CaLaPt4Bi2 (P-6m2) by ML-DFT-r2SCAN -> imaginary part of the relative permittivity at 633 nm 13.3